Surrogate-model predictions

surrogate r2SCAN+rVV10 gives a film of LaRu$_{2}$(110) on Ta$_{2}$AlC(0001) a work of separation of 4.8 J/m².
surrogate r2SCAN+rVV10 predicts that R-3m NaInSe2(10-14) on Fm-3m Na2S(111) has a work of separation of 0.39 J/m².
surrogate r2SCAN+rVV10 gives Sn(100) on SnO2(100) (rutile structure) (remark: this method failed a lab check: a work of adhesion's change between two substrates) a work of separation of 0.86 J/m².
surrogate r2SCAN+rVV10 gives a film of Ca$_{3}$GeO(121) on SrCN$_{2}$(01-12) a work of separation of 0.91 J/m².
surrogate r2SCAN+rVV10 gives Ni(001) on an ilmenite-structured ZnTiO$_{3}$(10−14) substrate (remark: this method failed a lab check: a work of adhesion's change between two substrates) a work of separation of 1.81 J/m².
surrogate r2SCAN+rVV10 predicts that a film of Li(110) on Dy$_{2}$O$_{2}$Te(103) (remark: this method failed a lab check: work of separation) has a work of separation of 1.32 J/m².
surrogate r2SCAN+rVV10 gives Fm-3m Co2MnSi(110) on P-3m1 CaCd2Sb2(0001) (remark: this method failed a lab check: work of separation) a work of separation of 1.69 J/m².
surrogate r2SCAN+rVV10 predicts that CuZn(110) on W2C(111) (ζ-Fe2N structure) (remark: this method has passed no lab check, and failed one on pairs that react) has a work of separation of 3 J/m².
surrogate r2SCAN+rVV10 gives a film of MgMoN$_{2}$(0001) on Li$_{2}$O(111) a work of separation of 2.75 J/m².
surrogate r2SCAN+rVV10 predicts that a film of Pd$_{20}$Te$_{7}$(01-12) on LiC(101) (remark: this method failed a lab check: work of separation) has a work of separation of 0.91 J/m².
surrogate r2SCAN+rVV10 predicts that a film of CrB(021) on BeO(11-20) (remark: this method failed a lab check: work of separation) has a work of separation of 1.55 J/m².
surrogate r2SCAN+rVV10 gives a film of Ag$_{2}$F(10-10) on Co$_{2}$FeAl(110) a work of separation of 2.09 J/m².
surrogate r2SCAN+rVV10 gives a film of ScNi$_{2}$(100) on Cu$_{6}$Sn$_{5}$(100) a work of separation of 2.95 J/m².
surrogate r2SCAN+rVV10 predicts that a film of HfGe$_{2}$(001) on NaMgF$_{3}$(101) (remark: this method failed a lab check: work of separation) has a work of separation of 0.89 J/m².
surrogate r2SCAN+rVV10 predicts that Pnma Nb2C(011) on Cmcm YGe3(010) has a work of separation of 3.04 J/m².
surrogate r2SCAN+rVV10 predicts that Ca(001) on a wurtzite-structured GaN(11−20) substrate (remark: this method failed its lab check) has a work of separation of 1.98 J/m².